Surrogate-model predictions (not simulated directly):

We ran ML-r2SCAN+rVV10 on AgInSSe (space group No. 9) and found that its vibrational contribution to the free energy at 50 K is 26 meV atom⁻¹. We ran ML-r2SCAN on PtLuF6 (space group No. 2) and found that its average volume per atom is 15 Å³/atom. We ran ML-r2SCAN with spin–orbit coupling on PtN2S2 (space group No. 12) and found that its linear-in-k valence-band spin-splitting parameter is 0.000 eV Å. We ran ML-r2SCAN on HfTiF8 (space group No. 43) and found that its electron polaron binding energy is 430 meV.